# Learned estimates of DFT results

ML-r2SCAN+rVV10 gives rubidium lanthanum uranium selenide (Rb2La2USe6) (space group C2/m) an effective mass of a hole (m*h) of 14.1 m₀.
ML-r2SCAN+U predicts that Ca5MnCr9TeO18 (space group P-1) has an effective mass of a hole (m*h) of 10.6 m₀.
ML-DFT (r2SCAN) predicts that calcium scandium protactinium oxide (Ca2ScPaO6) (space group P21/c) has an effective mass of a hole (m*h) of 2.33 m₀.
ML-r2SCAN+rVV10 predicts that C12H8IN3 (space group P-1) has an effective mass of a hole (m*h) of 5.8 m₀.
ML-DFT (r2SCAN) gives Tl6UO12 (space group R-3) an effective mass of a hole (m*h) of 2.70 m₀.
ML-r2SCAN+U gives zinc indium gallium oxide (Zn3In4Ga2O12) (space group R3m) an effective mass of a hole (m*h) of 4.1 m₀.
ML-HSE06 with spin-orbit coupling where it matters, averaged at 300 K, over all directions gives Cd4OTe3 (space group Pmn21) an average hole effective mass (HSE06) of 0.60 m₀.
ML-DFT (r2SCAN) gives cesium potassium protactinium fluoride (Cs2KPaF8) (space group I-4m2) an effective mass of a hole (m*h) of 16.5 m₀.
ML-r2SCAN+U+rVV10 predicts that cobalt ruthenium fluoride (Co4Ru3F18) (space group C2/c) has an effective mass of a hole (m*h) of 16.5 m₀.
ML-r2SCAN+rVV10 predicts that TiO(NO3)2 (space group I-4) has an effective mass of a hole (m*h) of 8.7 m₀.
ML-DFT (r2SCAN) gives calcium aluminum vanadium oxide (Ca2AlVO6) (space group R3) an effective mass of a hole (m*h) of 2.98 m₀.
ML-DFT (r2SCAN) predicts that Li5NIBr (space group Imm2) has an effective mass of a hole (m*h) of 7.0 m₀.